Q: What does ML-r2SCAN+rVV10 with HSE06 band edges give for the I4/mcm CuAl2 (101)/F-43m VFeSb (100) interface (remark: this method failed a lab check)?
A: The electron barrier is 0.56 eV.

Q: What does ML-HSE06 give for a S-site vacancy (V_S) in IrMn2S4 (#91) (remark: further charges may be stable)?
A: The transition level above valence band (+1/0) is 0.55 eV.

Q: What does ML-r2SCAN with HSE06 band edges give for a Br-on-O substitution (Br_O) in LiZn(CO3)(OH) (#31) (at the allowed chemical potentials that minimize its formation energy) (remark: further charges may be stable)?
A: The formation energy with Fermi level in mid gap is 2.49 eV.

Task: estimate the ML-r²SCAN result for Sc6Ta9Co3C2N (Pm).
Answer: resistivity at 300 K 115 μΩ cm

Q: What does ML-r²SCAN give for Bi3BrS4 (#12)?
A: The static dielectric constant is 42.5.

Q: What does ML-HSE06 give for Fe3O8Sb2 (#2)?
A: The electronic permittivity is 4.43.

Q: What does ML-r²SCAN give for a PtTe/Ge (110) stack?
A: The interface energy is 0.34 J/m².

Task: estimate the ML-r²SCAN result for the (102) surface of Al2SbN (I-42d).
Answer: adsorption energy of S by r2SCAN -1.41 eV

Task: estimate the ML-r2SCAN+rVV10 result for amorphous 36WO3-35GeO2-18SnO2-11ZnO (mol%) (remark: a learned potential made the glass).
Answer: formation energy -1.92 eV/atom

Q: What does ML-r²SCAN give for Al8CdSb8Te8Zn7 (#15)?
A: The electronic permittivity by r2SCAN is 9.6.

Task: estimate the ML-r2SCAN+rVV10 result for amorphous Sn29Ge24Se47 (remark: a learned potential made the glass).
Answer: Young's modulus 28.8 GPa

Task: estimate the ML-PBEsol result for TiMo2C3 (P63/mmc).
Answer: resistivity at 300 K 25.1 μΩ cm

Task: estimate the ML-r²SCAN result for WNi4 on ZnO(000-1).
Answer: interface energy 2.05 J/m²

Task: estimate the ML-r²SCAN result for amorphous Si94Sr6 oxynitride with 12% N (remark: a learned potential made the glass).
Answer: formation energy -2.66 eV/atom

Q: What does ML-r²SCAN give for Nb4O18SnSr6 (#166)?
A: The formation energy is -3.10 eV/atom.

Task: estimate the ML-HSE06 result for Ca2CuF8 (C2/m).
Answer: electronic permittivity 2.89

Task: estimate the ML-r²SCAN result for amorphous As47Mg38Ta12La3 oxide (remark: a learned potential made the glass).
Answer: formation energy -2.51 eV/atom

Task: estimate the ML-r2SCAN+rVV10 result for CaGeSe2F16 (P3).
Answer: estimated band gap 4.67 eV

Task: estimate the ML-r2SCAN with HSE06's shift result for amorphous Si58B27Hf8P7 oxide (remark: a learned potential made the glass; this method failed a lab check).
Answer: estimated Tauc gap 6.87 eV

Q: What does ML-r²SCAN give for Cs2Te2 (#55)?
A: The formation energy is -1.08 eV/atom.

Q: What does ML-r2SCAN+rVV10 give for S3Se10 (#166)?
A: The shear modulus is 8.5 GPa.

Task: estimate the ML-r2SCAN with hybrid band edges result for InGaAs2 covered by SnO2 (remark: a learned potential made the glass; this method failed a lab check).
Answer: electron barrier -0.48 eV

Task: estimate the ML-r²SCAN result for the (10-11) surface plane of CaN5Ti4 (#166).
Answer: surface energy 1.85 J/m2

Task: estimate the ML-r2SCAN+rVV10 with HSE06 band edges result for the Al (111)/SrHfO3 (001) interface.
Answer: electron barrier 1.36 eV

Task: estimate the ML-r2SCAN with HSE06 band edges result for a Cr-on-Cu substitution (Cr_Cu) in Al3CuO5 (#31) (at the allowed chemical potentials that minimize its formation energy) (remark: further charges may be stable).
Answer: formation energy with Fermi level in mid gap 3.33 eV

Q: What does ML-HSE06 give for O vacancy in BaSi4O9 (P321) (remark: further charges may be stable)?
A: The transition level above valence band (0/-1) is 6.02 eV.

Task: estimate the ML-r2SCAN+rVV10 result for AgBe3N5O2 (#19).
Answer: shear modulus 51 GPa

Task: estimate the ML-r2SCAN with HSE06's shift result for amorphous 29Ta2O5-43.9TiO2-27.1GeO2 (mol%) (remark: a learned potential made the glass; this method failed a lab check).
Answer: estimated Tauc gap 4.40 eV

Task: estimate the ML model of a learned potential result for amorphous 30.7La2O3-44.4SiO2-24.8MgO (mol%).
Answer: density 4.72 g/cm³

Q: What does ML-r2SCAN with HSE06 band edges give for YSn3 on 3C-SiC(110) (remark: this method failed a lab check)?
A: The electron barrier is 0.67 eV.

Task: estimate the ML-r2SCAN with HSE06's shift result for amorphous 48.1CaO-21.6Al2O3-28.4SiO2-1.9B2O3 (mol%) (remark: a learned potential made the glass; this method failed a lab check).
Answer: estimated Tauc gap 5.90 eV

Task: estimate the ML-r2SCAN with HSE06 band edges result for an O-site vacancy (V_O) in K4P2Se6·4H2O (#64) (at the allowed chemical potentials that minimize its formation energy) (remark: further charges may be stable).
Answer: formation energy with Fermi level in mid gap 1.19 eV